| crystal | space group | case | theory | remark | result |
|---|---|---|---|---|---|
| Cu3Cd(OH)6Cl2 | R-3m, rhombohedral | at 300 kelvin | ML-DFT-r2SCAN | - | frequency below which heat is carried (90%) 133 cm-1 |
| SrBa2Sb2 | P-3m1, trigonal | - | ML-r²SCAN+rVV10 | - | gap slope with pressure -98 meV/GPa |
| AcAl15O24 | C2 | - | ML-DFT-HSE06 | - | reflectance below the gap 0.076 |
| Zr4CoCu | P4/mcc, tetragonal | - | ML-DFT-r2SCAN | - | cohesive energy 5.39 eV/atom |
| Mo2Ir3Ge | R-3m, rhombohedral | - | ML-OFR2 | - | states at Fermi level 0.69 per eV per atom |
| ScHfIr4BeTi | P4/mmm, tetragonal | - | ML-DFT-PBEsol | - | states at Fermi level 0.393 per eV per atom |
| Ag2MgSiS4 | Pmn21, orthorhombic | - | ML-DFT-r2SCAN | - | predicted gap slope with log volume -3.29 eV |
| Sr2SeSO8 | P2/c, monoclinic | - | ML-DFT-r2SCAN | - | hole density of states mass 8.3 m_e |
| Bi2Ta2O7Cl2 | C2/m, monoclinic | - | ML-DFT-r2SCAN | - | hole Frohlich coupling 4.3 |
| AcCoRuO6 | P312, trigonal | - | ML-r²SCAN+U | - | interband ε2 (1.5 eV) 3.25 |
| Hf7Cu7ReSn7Pt7 | R3m | - | ML-DFT-r2SCAN | - | interband ε2 (1 eV) 9.9 |
| Ta3Ti2Ni15Sn4 | P42/mcm, tetragonal | - | ML-DFT-r2SCAN | - | interband ε2 (1.25 eV) 37.0 |
| GaIr3Te2S3 | P212121, orthorhombic | neutral Te vacancy | ML-r²SCAN+rVV10 | - | change of the net moment by a vacancy 0.000 μB |
| PbGe(BO3)2 | R-3, rhombohedral | - | ML-r²SCAN+U and HSE06 | - | electronic polarisability 12.3 Å³ per formula unit |
| LaDy10Si6Pd2C4 | P1, triclinic | - | ML-DFT-r2SCAN | - | interband ε2 (2 eV) 16.7 |
| zircon-type HfSiO4(100) contacted by hexagonal Ho(10-10) | - | - | ML-r²SCAN+rVV10 with HSE06 band edges | this method failed a lab check; 4f levels left out | hole barrier 5.56 eV |
| RhBi2 | P31m | - | ML-r²SCAN+rVV10 | - | cohesive energy 3.79 eV/atom |
| HfNBr | Cm, monoclinic | at 300 kelvin | ML-r²SCAN+rVV10 | - | heat capacity weighted anharmonic linewidth percent of frequency 1.06 |
| Ra2LaSbO6 | R-3, rhombohedral | - | ML-DFT-r2SCAN | - | hole mass (in the ab plane) 3.6 m_e |
| Nd2Si3O9 | P63/m, hexagonal | - | ML-r²SCAN+rVV10 and r²SCAN | - | electron polaron mass 1.82 m_e |
| Al2HfO5 | P1, triclinic | - | ML-DFT-r2SCAN | - | net magnetic moment 0.000 μB/atom |
| cubic CdTe(110)/anosovite-type Ta3N5(001) stack | - | - | ML-r²SCAN+rVV10 with HSE06 band edges | - | conduction offset (film less substrate) -0.41 eV |
| Rh4ZnB3 | Pmmm, orthorhombic | - | ML-DFT-r2SCAN | - | interband ε2 (5 eV) 9.6 |
| Pd9Zn3B | P21/c | - | ML-DFT-r2SCAN | - | cohesive energy 4.04 eV/atom |